1. GeNi$_{4}$Cu$_{4}$ (Cmcm, #63): ML-DFT-r2SCAN C$_{66}$ 62.2 GPa
2. C$_{4}$H$_{13}$NO$_{6}$P$_{2}$Mg (P-1, #2): ML-r²SCAN+rVV10 C$_{66}$ 13.3 GPa
3. Nb$_{2}$PdS$_{7}$ (C2/m, #12): ML-r²SCAN+rVV10 C$_{66}$ 14.8 GPa
4. CaLa2ZrAs4 (P2/m): ML-r²SCAN+rVV10 C$_{66}$ 47.2 GPa
5. Ta2VSn (Ama2): ML-DFT-r2SCAN C$_{66}$ 39.2 GPa
6. Ca$_{2}$GeS$_{4}$ (P2$_{1}$/m, #11): ML-DFT-r2SCAN C$_{66}$ 17.7 GPa
7. La$_{5}$Ge$_{4}$Au (P4/mmm, #123): ML-DFT-r2SCAN C$_{66}$ 36.3 GPa
8. La$_{2}$Rh$_{4}$Ge$_{3}$As (P4mm, #99): ML-DFT-r2SCAN C$_{66}$ 71.7 GPa
9. Hf$_{2}$OsAu (P4mm, #99): ML-DFT-r2SCAN C$_{66}$ 80.1 GPa
10. Sc$_{2}$In$_{2}$Te$_{5}$Se (P1, #1): ML-DFT-r2SCAN C$_{66}$ 17.5 GPa
11. Mn7Cu8BIr7S30 (Imma): ML-DFT-r2SCAN C$_{66}$ 40.1 GPa
12. SrCr$_{2}$(Sb$_{2}$O$_{7}$)$_{2}$ (P1, #1): ML-r²SCAN+U C$_{66}$ 75.6 GPa
13. GdPd$_{2}$Si$_{2}$ (P4/nmm, #129): ML-DFT-r2SCAN C$_{66}$ 34.2 GPa
14. CoRaSe (Pbca): ML-DFT-r2SCAN C$_{66}$ 22.7 GPa
15. InAlSnO$_{4}$ (P2$_{1}$/c, #14): ML-r²SCAN+rVV10 C$_{66}$ 47.4 GPa
16. Sc$_{6}$MnPt$_{5}$ (Immm, #71): ML-DFT-r2SCAN C$_{66}$ 52.5 GPa
17. Al4SnTe7 (Pmn21): ML-DFT-r2SCAN C$_{66}$ 11.8 GPa
18. Sr$_{4}$Ge$_{3}$Ga (Pmm2, #25): ML-DFT-r2SCAN C$_{66}$ 38.7 GPa
19. AuSe2 (P21/m): ML-DFT-r2SCAN C$_{66}$ 16.1 GPa
20. Pd$_{8}$SiP$_{2}$ (C2/m, #12): ML-DFT-r2SCAN C$_{66}$ 54.8 GPa
21. Ag2AuHf (I-4m2): ML-DFT-r2SCAN C$_{66}$ 63.7 GPa
22. LaHfIr$_{2}$V (I-4m2, #119): ML-DFT-r2SCAN C$_{66}$ 52.0 GPa
23. MoPtO$_{4}$ (Cmcm, #63): ML-r²SCAN+U C$_{66}$ 18.9 GPa
24. MnGeNbO (Pmc2$_{1}$, #26): ML-DFT-r2SCAN C$_{66}$ 63.1 GPa
25. WNi6Zn (P4/mmm): ML-DFT-r2SCAN C$_{66}$ 147.6 GPa
26. Mg$_{3}$Fe$_{3}$Ag$_{4}$ (I4/mmm, #139): ML-r²SCAN+rVV10 C$_{66}$ 35.3 GPa
27. Mg$_{2}$Zn$_{3}$Pt (Cmmm, #65): ML-DFT-r2SCAN C$_{66}$ 36.6 GPa
28. LaCuSnGa$_{2}$ (I-4m2, #119): ML-DFT-r2SCAN C$_{66}$ 42.0 GPa
29. LaMg$_{9}$Zn$_{12}$Pd$_{4}$ (Cmme, #67): ML-DFT-r2SCAN C$_{66}$ 38.6 GPa
30. ZnK₄P₂ (P4₂/mnm, No. 136): ML-DFT-r2SCAN C$_{66}$ 12.2 GPa
31. Pb$_{2}$F$_{5}$ (Ibam, #72): ML-DFT-r2SCAN C$_{66}$ 22.9 GPa
32. ZrRh$_{2}$TlB (P4/mmm, #123): ML-DFT-r2SCAN C$_{66}$ 65.3 GPa